Learned estimates of DFT results for known or invented materials

Q: What does ML-RPBE give for the (01-12) surface of Ni4Pd2RuPt in R3?
A: The E$_{ad}$ of N using RPBE is -0.10 eV.